# Estimates from a network trained on simulations

When Sn5ZnAu2 (space group Pbam) is calculated with ML-r²SCAN, the cell volume per atom is 24 A^3/atom.
We ran ML-r²SCAN+rVV10 on Y6AsTe3S2 (space group C2/m) and found that its Pugh ratio (K/G) is 1.7.
We ran ML-r²SCAN+rVV10 on C4H8DyNO8 (space group P2_1) (remark: 4f levels left out) and found that its estimated minimum direct band gap is 5.0 eV.
We ran ML-r²SCAN on Cr2Al5 (space group P6_3/mmc) and found that its real part of the dielectric constant at a wavelength of 633 nm is 4.
We ran ML-HSE on SePdS3 (space group Pnma) and found that its estimated minimum direct band gap is 1.7 eV.
We ran ML-r²SCAN on ZrTiIn11 (space group Immm) and found that its longitudinal sound velocity v_L is 3.5 km s⁻¹.
We ran ML-HSE on EuMoHCl3O10F3 (space group P-1) and found that its electronic dipole polarizability is 24 Å³ per formula unit.
When AsTe (space group P-3m1) is calculated with ML-r²SCAN+rVV10, the imaginary relative permittivity (2nk) at 633 nm is 51.